{"formula": "rhombohedral KSmS₂(101̄4)/tetragonal BiOBr(001) heterostructure", "xc": "ML-r2SCAN+rVV10 with HSE06 band edges", "remark": "4f levels left out", "barrier height for holes going from the film to the substrate [eV]": 2.4}
{"formula": "Mo(110)/4H-structured SiC(112̄0)", "xc": "ML-r2SCAN+rVV10 with HSE06 band edges", "electron barrier height [eV]": 1.4}
{"formula": "bilayer ZrHgTe", "xc": "ML-r2SCAN+rVV10", "remark": "this method failed a lab check", "work of adhesion [J m-2]": 0.42}
{"formula": "Cs-Pb-Sn-Bi compound Cs₂PbSnBi₂", "sg": "P2₁2₁2₁", "xc": "ML-HSE", "predicted Eg [eV]": 1.3}